Properties predicted by machine learning for possibly hypothetical materials

* (311) Ba2BiTbO6 surface (Fm-3m): ML-r²SCAN surface formation energy 1.21 J m⁻²
* BiOI (001)/ScN (100) stack: ML-r2SCAN+rVV10 (remark: this method failed a lab check) W_sep 0.36 J m⁻²
* (02-21) AgBiHf2O6 surface (R3): ML-r²SCAN surface formation energy 1.11 J m⁻²
* AgAlSiTe4 (I-4): ML-r2SCAN+rVV10 bulk modulus B0 34.5 GPa
* Ag (111) on a spinel-structured ZnAl2O4 (001) substrate: ML-r2SCAN+rVV10 with HSE06 band edges φBn 2.54 eV
* a-(La2O3)0.307(WO3)0.54(B2O3)0.153: ML-r2SCAN+rVV10 (remark: a learned potential made the glass) formation energy per atom -2.93 eV per atom
* K0.5Ag0.5TaO3/LaAl0.25Sc0.75O3 interface, pseudomorphic on SrTiO3(001): an ML model of a dielectric-dependent hybrid+SOC (remark: this method failed a lab check) Ev(K0.5Ag0.5TaO3) - Ev(LaAl0.25Sc0.75O3) 0.24 eV
* a-(Al2O3)0.425(Sc2O3)0.242(SiO2)0.333: ML-r²SCAN (remark: a learned potential made the glass) formation energy per atom -3.25 eV per atom
* Ba2ZnAs2 (110)/SrSi6N8 (100) stack: ML-r2SCAN+rVV10 (remark: this method failed a lab check) W_sep 1.15 J m⁻²
* (21-30) In2Ga4O9 surface (P6_3/mcm): ML-r²SCAN surface formation energy 1.34 J m⁻²
* ZrMnFe4 (F-43m): ML-r²SCAN plasma energy 3.44 eV
* Bi23RuO37 (P1): ML-r²SCAN high-frequency dielectric constant ε∞ (r2SCAN) 5.95